Surrogate-model predictions

estimated HSE06 gives N on Si's site next to Sb on Si's site in SiGe, ordered as zinc blende (the real alloy is random) an energy gain upon N_Si(-1) + Sb_Si(+1) → N_Si–Sb_Si(0) of 0.64 eV.